# Values estimated by a neural network for possibly hypothetical materials

compound	space group	case	theory	remark	result
C<sub>4</sub>N<sub>4</sub>S<sub>3</sub>	Pbcn	-	ML-r2SCAN with spin–orbit coupling	-	r2SCAN E<sub>g</sub> w/ SOC 2.9 eV
WMg<sub>2</sub>CaN<sub>4</sub>	Pmn2<sub>1</sub>	-	ML-DFT-HSE06	-	estimated smallest direct gap including spin–orbit coupling (SOC) 4.6 eV
Al<sub>5</sub>CaKO<sub>9</sub>	P2<sub>1</sub>/c	-	ML-DFT-r2SCAN	-	zone-center wavenumber ν<sub>LO</sub> of the highest longitudinal mode 999 cm-1
Cs<sub>6</sub>B<sub>2</sub>S<sub>3</sub>O<sub>3</sub>	P-1	-	ML-r2SCAN shifted to the HSE06 gap	-	ν<sub>d</sub> 23
Rb6HgS4	P63mc	-	ML-r2SCAN+rVV10 and r2SCAN	-	maximum TSM electromechanical coupling k² 12 %
CoCu<sub>2</sub>Si<sub>2</sub>Ni<sub>4</sub>Pt	R3m	-	ML-DFT-r2SCAN	-	abs. cross section per particle volume (small sphere in water, 400–700 nm) 20 μm²/μm³
Ac(CN2)F	P21/m	-	ML-r2SCAN with spin–orbit coupling	-	valence-band spin-splitting coefficient α 0.000 eV Å
Sc5AgSn2	I4/mmm	-	ML-DFT-r2SCAN	-	density of states at the Fermi energy 0.7 per eV per atom
Pd<sub>5</sub>Sr<sub>6</sub>O<sub>15</sub>	C2	-	ML-r2SCAN shifted to the HSE06 gap	-	n<sub>c</sub>(589 nm) 2.6
KBaCl3	R3c	-	ML-r2SCAN+rVV10	-	ab-plane hole mass 9 m_e
CaHfTe3	Pnma	-	ML-DFT-r2SCAN	-	phonon contribution to the Helmholtz free energy (T = 1000 K) -507 meV/atom
MnAg<sub>2</sub>GeO<sub>4</sub>	I-4	-	ML-DFT-r2SCAN	-	phonon contribution to the Helmholtz free energy (T = 200 K) 31 meV/atom
Cd<sub>2</sub>Be<sub>3</sub>CaCs<sub>6</sub>Cl<sub>18</sub>	P4/mmm	-	ML-r2SCAN shifted to the HSE06 gap	-	photon energy at which the direct absorption coefficient reaches 1 μm⁻¹ 5.3 eV
ZnIn2Se4	P-42m	-	ML-r2SCAN+rVV10	-	C<sub>12</sub> 34 GPa
SmLaSe<sub>2</sub>Te	P3m1	-	ML-DFT-HSE06	4f moments left out	magnetization M 0.00 μB/atom
TaScB<sub>4</sub>	Pbam	-	ML-DFT-r2SCAN	-	density of states at the Fermi energy 0.14 per eV per atom
Al<sub>6</sub>ZnNi<sub>5</sub>	Cmmm	-	ML-DFT-r2SCAN	-	R at λ = 650 nm 44 %
Hg2ZnOS2	Cmc21	-	ML-r2SCAN+rVV10	-	phonon contribution to the Helmholtz free energy (T = 1000 K) -427 meV/atom
InZn<sub>2</sub>NaTe<sub>4</sub>	I-4	-	ML-HSEsol	-	estimated min. direct gap 1.9 eV
MgNiSi2	Cmcm	-	ML-DFT-r2SCAN	-	mean interband ε″ (800–2500 nm) 25
Ni<sub>3</sub>Fe<sub>2</sub>Zn	P4/mmm	-	ML-DFT-r2SCAN	-	CIE 1976 lightness 82
VCuTl<sub>2</sub>S<sub>4</sub>	Fddd	for T = 300 K	ML-r2SCAN+rVV10	-	lattice contribution to the thermal diffusivity 0.33 mm²/s
BeCu2GeTe3Pb2S3	I-4	-	ML-r2SCAN shifted to the HSE06 gap	-	n<sub>c</sub>(589 nm) 3.9
Al<sub>8</sub>In<sub>3</sub>Ag<sub>2</sub>	C2/m	-	ML-DFT-r2SCAN	-	mean interband ε″ (800–2500 nm) 93